These calculated values have been blurred a little, so none is exact

According to approximate hybrid DFT (HSE06), a defect pair of a nitrogen substitutional on oxygen and a fluorine substitutional on oxygen in rutile SnO<sub>2</sub> has an E(1+/0) - E<sub>VBM</sub> of 1.91 eV.
At the approximate hybrid DFT (HSE06) level, Hf on Ga's site next to Li on Ga's site in beta-Ga2O3 (C2/m) shows an E(1+/0) - E<sub>VBM</sub> of 0.98 eV.
According to approximate hybrid DFT (HSE06), a defect pair of an interstitial hydrogen atom and a fluorine substitutional on oxygen in ordered Hf<sub>0.5</sub>Zr<sub>0.5</sub>O<sub>2</sub> (Pc) (an ordered alloy) has an E(2+/0) - E<sub>VBM</sub> of 4.51 eV.
At the approximate hybrid DFT (HSE06) level, a defect pair of a chlorine substitutional on oxygen and a carbon substitutional on aluminum in α-Al<sub>2</sub>O<sub>3</sub> (R-3c) (remark: C_Al–Cl_O(-2) can rearrange into a lower defect; C_Al–Cl_O(-2) has rearranged away from the named sites; C_Al–Cl_O(-3) has rearranged away from the named sites; C_Al–Cl_O can rearrange into a lower defect) shows an E(2-/3-) - E<sub>VBM</sub> of 6.47 eV.